At the ML-r2SCAN meta-GGA level, Co4CuIn5 [P4/mmm] shows a shear modulus G of 55 GPa.
According to ML-r2SCAN meta-GGA, YEuAs2 [R-3m] has a shear modulus G of 43.3 GPa.
According to ML-r2SCAN+rVV10, amorphous GaZrOx (Ga:Zr = 65:35) (remark: a learned potential made the glass) has an energy of formation of -2.63 eV/atom.
According to ML-r2SCAN+rVV10, amorphous Si0.169C0.753N0.078:H (23 at.% H, ρ = 2.662 g/cm³) (remark: a learned potential made the glass) has an elastic modulus of 284 GPa.
According to ML-r2SCAN+rVV10, Ti3SnN2 [Pmmn] has a bare plasma frequency ωpl of 3.47 eV.
According to ML-r2SCAN meta-GGA, the Rh2Ge/AlGaN2 (10-10) metal-semiconductor junction has an interface energy per unit area of 1.93 J/m^2.
According to ML-r2SCAN meta-GGA, a crystalline W3AlN4/a-HfO2 gate stack, with 4.5 O/nm² at the interface (remark: a learned potential made the glass) has a work of adhesion Wad for rigid separation of 4.77 J/m^2.
At the ML-r2SCAN meta-GGA level, amorphous SnZnAlHfOx (Sn:Zn:Al:Hf = 47:19:19:15) (remark: a learned potential made the glass) shows a static dielectric constant of 14.3.
According to ML-HSE06 hybrid DFT, the (101) surface of Na2PbSiS4 [P4mm] (from the bulk band edges) has an ionisation energy of 5.29 eV.
At the ML-HSE06 hybrid DFT level, Zn2HfGeO6(10-17) [R-3m] (from the bulk band edges) shows an ionisation energy of 7.85 eV.
According to ML-r2SCAN meta-GGA, Y3Cu4Zn4(107) [Immm] has a surface energy per unit area of 1.24 J/m^2.
According to ML-PBEsol+SOC, SrPtAs [I41md] has an electrical resistivity at 300 K of 64 micro-ohm cm.
According to ML-r2SCAN+U and HSE06, TlTiVO5 [Cm] has an optical dielectric constant of 4.88.
According to ML-HSE06 hybrid DFT, the (110) surface of GaLaTeO6 [P42nm] (from the bulk band edges) has an ionisation energy of 8.01 eV.
According to ML-r2SCAN+rVV10, Pnma LaScO3(100) on Fd-3m Si(100), fit 4 (remark: this method failed a lab check) has an ideal work of separation (W_sep) of 1.56 J/m^2.
At the ML-r2SCAN+rVV10 level, amorphous BiWOx (Bi:W = 51:49) (remark: a learned potential made the glass) shows a mass density of 7.21 g/cm3.
At the ML-r2SCAN meta-GGA level, MgAl2O(BO3)2 [P-6] (remark: without LO-TO splitting) shows a highest-frequency Γ mode without LO–TO splitting of 1417 cm-1.
According to ML-HSE06 hybrid DFT, SrCu2O2(130) [Cmc21] (from the bulk band edges) has an ionisation energy of 4.32 eV.
At the ML-r2SCAN meta-GGA level, amorphous Si59Ti29Ta12 oxide (remark: a learned potential made the glass) shows an estimated band gap including tail states of 3.44 eV.
At the ML-r2SCAN meta-GGA level, Rh3Be(10-10) [P63/mmc] shows a WF of 4.96 eV.
According to ML-r2SCAN meta-GGA, RbNiMoO4F [P42/mnm] has an estimated band gap of 2.24 eV.
At the ML-r2SCANh level, Mg15WSi16O48 [Cccm] shows a static dielectric constant of 8.0.
At the ML-r2SCAN+D3 level, amorphous Ga–Au–Ge–Si–Se (16 at.% Ga, 10 at.% Au, 30 at.% Ge, 11 at.% Si and 33 at.% Se) (remark: a learned potential made the glass) shows a ΔEf of -0.25 eV/atom.
At the ML-DD-RSH-CAM level, a native gold interstitial in Sm3Au3Bi4 [I-43d] (remark: further charges may be stable; 4f levels left out) shows a trap level Et − Ev (1+/0) of 0.69 eV.